Machine-learning estimates for known or invented materials (not simulated directly)

Calculations on europium at the thallium position (Eu_{Tl}) in Tl4RaSe7 [#7] with ML-r²SCAN with HSE06 band edges (remark: further charges may be stable) yield a trap level E_t − E_v (+/0) of 0.77 eV.
Calculations on germanium at the indium position (Ge_{In}) in indium(III) oxide [#206] with ML-HSE06 (remark: further charges may be stable) yield a trap level E_t − E_v (+/0) of 2.60 eV.